Machine-learning estimates for known or invented materials (not first-principles results).

crystal & space group & system & method & occupied surface-state level above the bulk VBM [eV] \\
\hline
Mg2InPN4 (110) surface & Pmn2_1 & - & ML-r2SCAN & 0.213 \\
Ca2ZrSiGe2O10 (10-1) surface & P-1 & - & ML-r2SCAN & 1.03 \\
MnFe2O4 (100) surface & Fd-3m & - & ML-r2SCAN+U & 0.193 \\
SrRuF6 (10-1) surface & P-1 & - & ML-r2SCAN & 0.224 \\
Mg3MoN4 (011) surface & Pmn2_1 & - & ML-r2SCAN & 0.277 \\
CaMn4Ge5O15 (100) surface & P-1 & - & ML-r2SCAN+U & 0.236 \\
LiAgIn2Te4 (520) surface & P222_1 & - & ML-r2SCAN+rVV10 & 0.200 \\
FeCuTeSe (102) surface & P4/nmm & - & ML-r2SCAN & 0.164 \\
GaAsO4 (011) surface & C222_1 & - & ML-r2SCAN & 1.27 \\
CaRh2O4 (100) surface & Fd-3m & - & ML-r2SCAN & 0.312 \\
Ca3WO6 & P21/c & (100) surface & ML-r2SCAN & 0.62 \\
WTeO6 & P21/c & (001) surface & ML-r2SCAN & 0.63 \\
Ti2O2(SnN2) & P-3m1 & (0001) surface plane & ML-r2SCAN & 0.141 \\
C5H6N10O (111) surface & P-1 & - & ML-r2SCAN & 0.162 \\
Ga4HfO8 (71-1) surface & C2/m & - & ML-r2SCAN & 0.76 \\
Sc3GaO6 & R-3 & (10-11) surface & ML-r2SCAN & 0.76 \\
SrGa2Se4 (10-1) surface & P2_1/c & - & ML-r2SCAN & 0.268 \\
La2ScCrSe6 & P21/c & (010) surface & ML-r2SCAN & 0.202 \\
Mn2ScWO6 (100) surface & C2/c & - & ML-r2SCAN+U & 0.190 \\
Pb3Fe2O6 (101) surface & I4/mmm & - & ML-r2SCAN+U & 0.165 \\
Cs2PdBi2 (010) surface & Cmcm & - & ML-r2SCAN+rVV10 & 0.109 \\
Tl3Ga2Sb3Te3O6 (012) surface & Pmma & - & ML-r2SCAN & 0.201 \\
BeB4S7 (210) surface & C2 & - & ML-r2SCAN+rVV10 & 0.547 \\
Ni3TiO5 & Cm & (110) surface & ML-r2SCAN+U & 0.200 \\